| Crystal | Space group | System | Functional | Remark | Result |
|---|---|---|---|---|---|
| Dy2PaO4 | #55 | - | ML-r²SCAN | 4f levels left out | estimated band gap Eg 0.00 eV |
| amorphous silicon aluminum titanium oxynitride (Si0.53Al0.42Ti0.05O1.659N0.087) | - | - | ML-r²SCAN | a learned potential made the glass | ΔE_form -2.88 eV atom⁻¹ |
| In0.3125Ga0.6875As0.25Sb0.75/In0.75Ga0.25As0.75Sb0.25 on AlAs(110) | - | - | ML-HSE06 + SOC | this method failed a lab check | ΔEc (second layer relative to the first layer) -0.26 eV |
| TaPd6Cd(001) slab | #123 | - | ML-r²SCAN | - | surface energy σ 1.45 J/m^2 |
| K3Ta4Cu4Ni6O22 | C2 | - | ML-r2SCAN+U | without LO-TO splitting | highest optical phonon frequency at Γ 788 cm^-1 |
| Ni3MnO4 | #98 | - | ML-r²SCAN | - | total (electronic + ionic) dielectric constant 12.9 |
| VPt2 deposited on 3C-SiC(110) | - | - | ML-r²SCAN | - | interface energy 1.71 J/m^2 |
| SrMgP3O2N5 | P21/c | C on N's site | ML-r2SCAN with HSE06 band edges | further charges may be stable | (0/-1) thermodynamic transition level above the valence band edge 2.22 eV |
| β-TeO3(01-12)/cubic HfO2(110) junction, lattice match 2 | - | - | ML-r2SCAN+rVV10 | this method failed a lab check | work of separation (WoS) 1.41 J/m^2 |
| NaSbF6(11-20) slab | #148 | - | ML-r²SCAN | - | ionisation energy 10.27 eV |
| Pt3Sn deposited on SiGe(001) | - | - | ML-r²SCAN | - | interface energy -0.86 J/m^2 |
| Ac(HF)(BF4)2F | P21/m | - | ML-r²SCAN | - | electron effective mass m* 0.70 m0 |
| P21/m MoTe2(001) on I4/m Nb4N5(001) | - | - | ML-r2SCAN+rVV10 | this method failed a lab check | work of separation (WoS) 0.95 J/m^2 |
| RbBaUSe4 | #107 | - | ML-r2SCAN+rVV10 | - | effective mass (holes) 1.24 m0 |
| AgInSn2Se6 | #9 | - | ML-HSEsol | - | heat of formation -0.42 eV atom⁻¹ |
| Ba2BeS3 | Pnma | (101) surface, from the bulk band edges | ML-r2SCAN+rVV10 | - | ionisation energy 4.13 eV |
| Zr3IrPdAuRu3 | P-6 | - | ML-r²SCAN | - | bulk modulus 210 GPa |
| Sr3Pd2Al2 | Pbcm | (010) surface | ML-r²SCAN | - | surface energy σ 0.77 J/m^2 |
| In0.375Ga0.625As0.125Sb0.875/In0.625Al0.375As0.5Sb0.5 on GaSb(110) | - | - | ML-HSE06 + SOC | this method failed a lab check | ΔEv (first layer relative to the second layer) 0.45 eV |
| bcc Mo | - | dilute Ga impurity | ML-r²SCAN | - | solution energy relative to the elemental solute -0.22 eV |
| amorphous Ti0.52Si0.22Al0.18Hf0.08O1.91 | - | - | ML-r²SCAN | a learned potential made the glass | zero-frequency dielectric constant 14.7 |
| monolayer arsenene on NiSi2(110) | - | - | ML-r2SCAN+rVV10 with HSE06 band edges | this method failed a lab check | Ec − EF at the interface 0.68 eV |
| Cu5Ag15Te3S9 | #26 | antisite S on the Ag sublattice, growth conditions most conducive to defect formation | ML-r2SCAN+rVV10 with HSE06 band edges | further charges may be stable | formation energy with the Fermi level at midgap 1.25 eV |
| YNbO4 | P2/c | V on Nb's site, in the growth that favours it most | ML-r2SCAN with HSE06 band edges | further charges may be stable | formation energy with the Fermi level at midgap 0.07 eV |
| junction between GaAs0.25Sb0.75 and In0.6875Ga0.3125As0.4375Sb0.5625, coherently strained to (001)-oriented GaAs0.25Sb0.75 | - | - | ML-HSE06 + SOC | this method failed a lab check | ΔEc (second layer relative to the first layer) -0.33 eV |
| C10H14Cl2N8O3 | P-1 | - | ML-r2SCANh | without LO-TO splitting | highest optical phonon frequency at Γ 3374 cm^-1 |
| amorphous silicon aluminum oxynitride (Si0.88Al0.12O1.459N0.32) | - | - | an ML model of a learned potential | - | mass density ρm 2.44 g/cm³ |
| MgZnF4 | #65 | - | ML-r²SCAN | - | effective mass (holes) 3.19 m0 |
| a-SiO2/(Ac,Mo)Ox/a-HfO2 (Ac:Mo = 50:50 in the interlayer) | - | - | ML-r²SCAN | a learned potential made the glass; this method failed a lab check; the HfO2 is largely crystalline | Vt shift -0.459 V |
| cubic PbTiO3(100)/tetragonal CuInSe2(110) heterojunction | - | - | ML-r2SCAN+rVV10 with HSE06 band edges | - | ΔEv (film relative to the substrate) -1.54 eV |
| BiMn(BO3)2 | #58 | - | ML-r2SCAN and HSE06 | - | total (electronic + ionic) dielectric constant 16.8 |
| LaPtN | #139 | - | ML-r2SCAN+rVV10 | - | estimated band gap Eg 0.00 eV |